These calculated values have been blurred a little, so none is exact

{"formula": "baddeleyite-type HfO2", "case": "1NN complex of a vacancy left by a missing O atom with the Sn-on-Hf substitution", "xc": "approximate HSE06", "E(-1/-2) − E_VBM [eV]": 5.18}
{"formula": "4H-SiC", "case": "nearest-neighbor pair of the silicon vacancy and gallium substituting for silicon", "xc": "approximate HSE06", "remark": "Ga_Si–v_Si(-4) may not be converged; Ga_Si–v_Si can rearrange into a lower defect", "-3/-4 ionization level above the VBM [eV]": 2.93}